Surrogate-model predictions

When Ti_i, q = 0 in bulk 2H-WSe2 is calculated with estimated HSE06, the hopping barrier for long-range diffusion is 1.35 eV.